Within ML-DFT (r2SCAN), the (102) facet of Sc4Mg3Ag3 in #129 is found to have an adsorption energy of NH3 calculated with the r²SCAN functional of -1.2 eV. The (10-14) surface of Sc2NiP2 in P63/mmc was studied in ML-RPBE, where its RPBE-calculated hydrogen adsorption energy ΔE_H* equals -0.7 eV.